Calculated results with some random noise added

| crystal | space group | case | theory | result |
|---|---|---|---|---|
| β-Ga2O3 | - | first-neighbour pair formed by Ge occupying one Ga site and Ti occupying one Ga site | approximate HSE06 | binding energy (positive if they attract) (Ge_Ga(+1) + Ti_Ga(+1) → Ge_Ga–Ti_Ga(+2)) -0.6 eV |
| Si2N2O | Cmc21 | fluorine atom occupying an oxygen site next to fluorine on the oxygen site | approximate HSE06 | binding energy (positive if they attract) (F_O(-1) + F_O(-1) → F_O–F_O(-2)) -0.13 eV |
| silicon | - | Te on Si's site next to Te on Si's site | approximate HSE06 | equilibrium binding energy at mid-gap 0.92 eV |
| GaN | P63mc | Sn migration by the vacancy mechanism, wurtzite, on Ga's site, paired with a vacancy of Ga, charge -2 | approximate r2SCAN | energy barrier for diffusion (excluding formation) (within the (0 0 1) plane) 1.79 eV |